ML estimates for materials that may not exist.

[ML-r2SCAN and HSE06] Sm2GeB2O8 (P-6m2): static relative permittivity = 11.6
[ML-r2SCAN and r2SCAN+rVV10] TaInS4 (C2/m): static relative permittivity = 53.4
[ML-r2SCAN and r2SCAN+rVV10] ordered K1.5Na0.5Se (Ibam): static relative permittivity = 6.29
[ML-r2SCAN+U] SeMoO6 (P-1): static relative permittivity = 31.4
[ML-r²SCAN] LiSr2ReN4 (P21/m): static relative permittivity = 12.5
[ML-r2SCAN+U, with HSE06's ε∞] Mg2BaO4 (P21/m): static relative permittivity = 11.1
[ML-r2SCAN and r2SCAN+rVV10] KYZnTe3 (Cmcm): static relative permittivity = 12.2
[ML-r²SCAN] CaTe6O13 (P21): static relative permittivity = 21.4
[ML-HSE] W2Zn3O9 (C2/c): static relative permittivity = 10.6
[ML-r2SCAN and r2SCAN+rVV10] WK2Cl2F6 (P4mm): static relative permittivity = 5.12
[ML-HSE] Nb2SrO6 (C2/m): static relative permittivity = 13.7
[ML-r2SCAN and r2SCAN+rVV10] SnAgScSe3 (P21/m): static relative permittivity = 36.3
[ML-r2SCAN and HSE06] ordered Sr0.5Ca1.5CuO3 (Cm): static relative permittivity = 13.2
[ML-r2SCAN and HSE06] Y2SrGe4O12 (P4/nbm): static relative permittivity = 10.1
[ML-r2SCAN+U and HSE06] ZnSiO3 (C2/c): static relative permittivity = 8.3
[ML-r2SCAN and r2SCAN+rVV10] SBr3Cl (Pmn21): static relative permittivity = 6.52
[ML-r²SCAN] InRbO2 (R-3m): static relative permittivity = 10.8
[ML-r²SCAN] La3O3Te (R-3): static relative permittivity = 20.0
[ML-r2SCAN+rVV10 and HSE06] MnSrBaSe3 (Cmcm): static relative permittivity = 11.0
[ML-r2SCAN and r2SCAN+rVV10] BiLiSrTe3 (P21/m): static relative permittivity = 26.7
[ML-r²SCAN] Na3VO2S2 (Pbca): static relative permittivity = 6.9
[ML-r2SCAN and r2SCAN+rVV10] BaGa2Ag2Te3Se4 (R32): static relative permittivity = 15.3
[ML-r²SCAN] C4H8BrNO2 (P212121): static relative permittivity = 4.48
[ML-r2SCAN+U and PBEsol+U] ordered NaAl0.5In0.5Fe2O5 (I4/mmm): static relative permittivity = 17.2
[ML-r²SCAN] LaTiSbO6 (P-1): static relative permittivity = 18.4
[ML-r2SCAN+U, with HSE06's ε∞] Zr11SiO24 (P1): static relative permittivity = 22.1
[ML-r2SCAN and r2SCAN+rVV10] RbAg5Se3 (P4/nbm): static relative permittivity = 17.6
[ML-r²SCAN] CaSiF6·2H2O (P21/c): static relative permittivity = 5.52
[ML-r2SCAN and r2SCAN+rVV10] Pb3Mg4Ca2Sr3Se12 (I-42m): static relative permittivity = 31.3
[ML-PBE0] GdLa3O6 (R-3): static relative permittivity = 16.3
[ML-r²SCAN] ZrLuO2N (Pnma): static relative permittivity = 35.1
[ML-r2SCAN+U and HSE06] ordered Ti2Sn0.25Ge0.75O6 (P42/mnm): static relative permittivity = 83